These calculated values have been blurred a little, so none is exact

bulk hexagonal BN, C atom occupying a N site beside an Al_B substitution | approximate HSE06 | binding energy with the Fermi level at mid-gap -0.57 eV
α-Al2O3, interstitially diffusing P in the +5 charge state | approximate r2SCAN (remark: r2SCAN's barrier changed by +0.91 eV from the smaller supercell to the larger, so it may not be converged in the cell's size) | activation energy for migration (in all three dimensions) 3.65 eV
wurtzite AlN, one Si atom in place of a host Al atom as a nearest neighbour of Hf substituting for Al | approximate HSE06 | fixed-charge binding energy (q = +2) -0.7 eV
wurtzite ZnO, +3 state of the Sb interstitial | approximate r2SCAN (remark: In r2SCAN a form with the displaced host atom further from the guest, or the host further rearranged, lies up to 0.3 eV below the lowest compact form) | rate-limiting migration barrier (within the (0 0 1) plane) 1.4 eV
bixbyite In2O3, interstitial F next to interstitial F | approximate HSE06 (remark: F_i–F_i can rearrange into a lower defect) | -1/-2 thermodynamic level below the CBM 0.86 eV
HfZrO4 [Pc], complex of the Sc-on-Hf substitution and Ti on the Hf sublattice at nearest-neighbour separation, an ordered alloy | approximate HSE06 | neutral binding energy -0.47 eV
HfSiO4, S on the O site paired with a O vacancy carrying total charge +2, zircon-type | approximate r2SCAN | migration barrier (in all three dimensions) 2.33 eV
wurtzite GaN, B on the Ga site paired with Fe replacing a Ga atom | approximate HSE06 | binding energy (positive if they attract) (between neutral defects) 0.74 eV
hexagonal GeO2, single Si atom replacing Ge immediately neighbouring one Al atom in place of a host Ge atom | approximate HSE06 | binding energy at E_F = the conduction band's bottom 0.38 eV
Cu2O [Pn-3m], Na substituting for Cu immediately neighbouring Mg substituting for Cu | approximate HSE06 | binding energy (positive if they attract) (Fermi level at the valence band's top) 0.89 eV
4H-SiC, substitutional S on the C site and the Si monovacancy side by side | approximate HSE06 (remark: S_C–v_Si can rearrange into a lower defect; v_Si can rearrange into a lower defect) | association energy for S_C(+1) + v_Si(-2) → S_C–v_Si(-1) 5.35 eV
β-Ga2O3, Zr occupying one Ga site and the Ca_Ga substitutional defect side by side | approximate HSE06 | binding energy at E_F = the conduction band's bottom 0.74 eV
germanium, N_Ge-V_Ge complex | approximate HSE06 | stabilization energy of the pair in N_Ge(+1) + v_Ge(-1) → N_Ge–v_Ge(0) 2.02 eV
Si-I, Ga on Si's site next to Sn on Si's site | approximate HSE06 | binding energy in the neutral charge state 0.75 eV
ZnS, In_Zn–V_Zn complex in charge state -1, zinc-blende | approximate r2SCAN | migration energy (in all three dimensions) 1.48 eV
TiN [Fm-3m], vacancy-mediated gallium diffusion, rock-salt, on Ti's site, paired with a vacancy of Ti | approximate r2SCAN (remark: The lowest form has the vacancy as far from the guest as the definition allows, so they may repel, and be kept together only by the definition) | hopping barrier for long-range diffusion (in all three dimensions) 4.6 eV
monoclinic ZrO2, O vacancy next to N substituting for O | approximate HSE06 | ε(+4/+1) referenced to the valence band edge 1.43 eV
fcc Cu, B in interstitial configuration | approximate r2SCAN | migration enthalpy (in all three dimensions) 1 eV
polar orthorhombic HfO2, Ta substituting for Hf with Al occupying one Hf site as its nearest neighbour | approximate HSE06 | +2/+1 ionization level above the VBM 0.11 eV
BAs, substitutional P on the As sublattice diffusing with a As vacancy in charge state -1, zinc-blende, unpaired electrons: 2 | approximate r2SCAN (remark: In r2SCAN the search met a form with two or more host atoms on other elements' sites, 4.1 eV under the path's top) | hopping barrier for long-range diffusion (in all three dimensions) 6.48 eV
C [Fd-3m], Si-on-C substitution immediately neighbouring one Be atom in place of a host C atom | approximate HSE06 | 0/-1 level below the conduction band minimum 1.46 eV
GaAs [F-43m], He interstitial in charge state 0, zinc-blende | approximate r2SCAN | diffusion barrier (in all three dimensions) 0.7 eV
cubic InP [F-43m], Mg_In substitutional defect adjacent to one S atom in place of a host P atom | approximate HSE06 | equilibrium binding energy at the valence band's top 0.76 eV
InGaZnO4 [P2/m], interstitially diffusing Ge, q = +2, ordered crystalline | approximate r2SCAN | energy barrier for diffusion (excluding formation) (along [0 1 0]) 1.86 eV
tetragonal rutile SnO2, Ga_Sn substitutional defect next to one In atom in place of a host Sn atom | approximate HSE06 (remark: the host may rearrange around Ga_Sn–In_Sn(0)) | binding energy for all-neutral constituents 0.93 eV
bixbyite Y2O3, Si in interstitial configuration [+4] | approximate HSE06 | kinetic barrier to long-range diffusion (in all three dimensions) 3.24 eV
MgO [Fm-3m], Sc_Mg-V_Mg pair carrying total charge -1, rock-salt | approximate HSE06 | energy barrier for diffusion (excluding formation) (in all three dimensions) 3.04 eV
MoS2 [P63/mmc], interstitial Pd diffusion, bulk 2H, charge 0 | approximate r2SCAN | migration energy (within the (0 0 1) plane) 0.53 eV
low quartz (SiO2), nearest-neighbour configuration of Sn substituting for Si and F at an interstitial site | approximate HSE06 (remark: Sn_Si–F_i can rearrange into a lower defect; F_i can rearrange into a lower defect) | binding energy of the neutral pair 0.48 eV